ML-r2SCAN predicts that trigonal Sr₃Sc₂TeO₉ (P3̄m1) has a G of 88 GPa.
ML-r2SCAN gives trigonal Mn₂GaSi (P312) a G of 76 GPa.
ML-r2SCAN+U gives monoclinic Al₃MoO₆ (P2₁/m) a G of 88 GPa.
ML-PBEsol predicts that orthorhombic Zr₆Fe₇Rh₁₁ (C222) has a G of 78 GPa.
ML-r2SCAN gives monoclinic Na₃Ce₂PuS₆ (C2/m) a G of 27.1 GPa.
ML-r2SCAN predicts that tetragonal SrCa₂Ru₄Zn₄ (I4mm) has a G of 31.8 GPa.
ML-r2SCAN+rVV10 predicts that monoclinic Ba₄Ca₄Al₃GaNi₄ (C2) has a G of 10.7 GPa.
ML-PBEsol predicts that orthorhombic Nd₂Ni₂Ge (Immm) has a G of 27.9 GPa.
ML-r2SCAN gives monoclinic NaAgZn₄Al₂O₈ (Pc) a G of 38.2 GPa.
ML-r2SCAN gives monoclinic CaCuMoO₄·H₂O (P2₁/c) a G of 33.1 GPa.
ML-r2SCAN+U predicts that tetragonal Co₄CO₄ (P4₂/nmc) has a G of 44.5 GPa.
ML-r2SCAN gives tetragonal Ca₅Cu (P4/mmm) a G of 11.9 GPa.